crystal & space group & system & theory & remark & result \\
\hline
TcCa on amorphous SiO2 & - & - & ML-r2SCAN & a learned potential made the glass; this method failed a lab check & effective work function 3.00 eV \\
amorphous 69.3HfO2·26.8La2O3·3.9Ta2O5 & - & - & ML-r2SCAN+rVV10 & a learned potential made the glass & volumetric mass density 7.95 g/cc \\
LiSc7Ta2O16 & #4 & missing scandium atom (v(Sc)) & ML-r2SCAN with HSE06 band edges & further charges may be stable & (0/−1) CTL above the VBM 1.43 eV \\
PtS (100) (P42/mmc) on top of SnO2 (110) (P42/mnm) & - & - & ML-r2SCAN+rVV10 with HSE06 band edges & - & hole barrier from PtS into SnO2 2.56 eV \\
Ra2NiNpO6 & Cmcm & neutral O vacancy, O-rich & ML-r2SCAN+U & - & defect formation energy 4.01 eV \\
TaGe2 on a ZnO (10-10) substrate & - & - & ML-r2SCAN & - & interfacial energy γ 1.19 J/m2 \\
YScO3/Ba0.5Sr0.5GeO3 on KTa0.5Sb0.5O3(001) & - & - & an ML model of a dielectric-dependent hybrid+SOC & this method failed a lab check & hole barrier from YScO3 into Ba0.5Sr0.5GeO3 -0.14 eV \\
LaRh2 (100) (Fd-3m) on Y2GeO5 (10-1) (C2/c) & - & - & ML-r2SCAN+rVV10 with HSE06 band edges & this method failed a lab check & n-type Schottky barrier 1.41 eV \\
a-Y0.73Hf0.19Sr0.08O0.622N0.622 & - & - & ML-r2SCAN+rVV10 & a learned potential made the glass & volumetric mass density 5.85 g/cc \\
Mg2RhO2N & #36 & (010) slab & ML-r2SCAN & - & surface formation energy 1.28 J/m2 \\
SrBi2ZrO6 & R3 & at 300 K & ML-r2SCAN & - & lattice thermal conductivity κl in the absence of isotopic disorder 1.57 W/(m·K) \\
CTe2 & #64 & (012) slab & ML-r2SCAN+rVV10 & - & surface formation energy 0.15 J/m2 \\